Surrogate-model predictions

compound & method & remark & W_sep [J/m²] \\
\hline
Au(111) coating on Si-ended Mo3Si(110) & ML-predicted r2SCAN+rVV10 & this method has passed no lab check, and failed one on pairs that react & 2.59 \\
Re(0001) on CaO(001) (rock salt structure) & ML-predicted r2SCAN+rVV10 & this method failed a lab check: a work of adhesion's change between two substrates & 1.07 \\
fcc Cu(100) on cubic LaRh2(100) & ML-predicted r2SCAN+rVV10 & - & 2.85 \\
monoclinic Pd7Se2(001) on cubic LaCd(100) & ML-predicted r2SCAN+rVV10 & - & 4.39 \\
hexagonal ScB2(0001) on orthorhombic MgTe2O5(010) & ML-predicted r2SCAN+rVV10 & this method failed a lab check: work of separation & 5.02 \\
Pnma YF3(010) on Fm-3m LaP(100) & ML-predicted r2SCAN+rVV10 & - & 0.54 \\
P63/mmc Mg(10-11) on P-3m1 TiSe2(0001) & ML-predicted r2SCAN+rVV10 & - & 1.22 \\
WC-type MoP(0001) on wurtzite-derived Mg2PN3(100) & ML-predicted r2SCAN+rVV10 & this method failed a lab check: work of separation & 1.97 \\
phase III KNO3(11-20) on hexagonal LaSeF(10-10) & ML-predicted r2SCAN+rVV10 & - & 0.45 \\
Au(001) coating on B-ended TiB2(0001) & ML-predicted r2SCAN+rVV10 & this method has passed no lab check, and failed one on pairs that react & 2.94 \\
Pna21 CdP2(100) on P42/mnm ZnF2(100) & ML-predicted r2SCAN+rVV10 & - & 0.52 \\
tetragonal Hf2Si(211) on rhombohedral RbHoS2(0001) & ML-predicted r2SCAN+rVV10 & this method failed a lab check: work of separation & 0.29 \\